These calculated values have been blurred a little, so none is exact.

Approximate r2SCAN meta-GGA vacancy formation energy E_f for Pd migration by the vacancy mechanism in W (Im-3m, bcc, on W's site, paired with a vacancy of W): about 3.69 eV.
In this work, the binding energy of the complex (positive means attraction) for neutral defects for a complex of In incorporated on the Ga sublattice and Sn incorporated on the Ga sublattice in cubic GaAs at the approximate HSE06 hybrid DFT level is 0.03 eV.
Approximate r2SCAN meta-GGA most negative segregation energy for Rh in the Ta matrix (T = 400 K): about -0.28 eV.
With approximate r2SCAN+rVV10, the separation work for cubic YN(100)/cubic KZnF3(100) is 1.42 J/m2.
The approximate r2SCAN+rVV10 with HSE06 band edges prediction for the electron barrier from the bottom layer into the top layer of a GeS/ZrSe3 van der Waals heterostructure is about 1.34 eV.
[approximate HSE06 hybrid DFT] The binding energy of the complex (positive means attraction) for neutral defects for a complex of Ca incorporated on the Al sublattice and an Al vacancy defect in wurtzite AlN (P63mc) (remark: the host may rearrange around Ca_Al–v_Al(0); Ca_Al–v_Al can rearrange into a lower defect; v_Al can rearrange into a lower defect) is 1.40 eV.
Density functional theory with approximate r2SCAN meta-GGA puts the unrelaxed interfacial separation energy per unit area for largely disordered Re3Ca on a-ZrO2 (remark: a learned potential made the glass) at 4.27 J/m2.
Question: For a complex of B incorporated on the Al sublattice and C incorporated on the N sublattice in wurtzite AlN, what is the binding energy of the complex (positive means attraction) for B_Al[0] + C_N[0] ⇌ (B_Al–C_N)[0] in approximate r2SCAN meta-GGA? Answer: 0.79 eV.
When an Al-vacancy complex in diamond cubic Si (Fd-3m) is treated with approximate HSE06 hybrid DFT, the binding energy of the complex (positive means attraction) for neutral defects is 1.78 eV.
At the approximate r2SCAN+rVV10 with HSE06 band edges level, the hole barrier from the film into the substrate for an antifluorite K2Te(111)/cubic AlP(110) stack is 1.1 eV.
